Rough figures, taken from calculations and perturbed at random

{"formula": "4H-SiC", "case": "oxygen replacing a carbon atom paired with substitutional sulfur on the carbon sublattice", "xc": "approximate HSE06", "pair binding energy (O_C(0) + S_C(+1) → O_C–S_C(+1)) [eV]": 1.02}
{"formula": "theta-Al2O3", "sg": "C2/m", "case": "Mg_Al-N_O complex", "xc": "approximate HSE06", "energy of the -1/-2 transition below the conduction band bottom [eV]": 2.98}
{"formula": "HfO2", "sg": "Pca21", "case": "Y substituting for Hf adjacent to Y at a site normally held by Hf", "xc": "approximate HSE06", "binding energy (positive if they attract) (Y_Hf(0) + Y_Hf(0) → Y_Hf–Y_Hf(0)) [eV]": 0.39}
{"formula": "ZrO2", "sg": "P21/c", "case": "Co(i) [+2], monoclinic, unpaired electrons: 1", "xc": "approximate HSE06", "remark": "If the spin changes on the way, to 3 unpaired electrons, the barrier in r2SCAN could be as low as 2.90 eV; If the spin changes on the way, to 3 unpaired electrons, the barrier in HSE06 could be as low as 2.59 eV", "migration enthalpy (along [1 0 1]) [eV]": 3.56}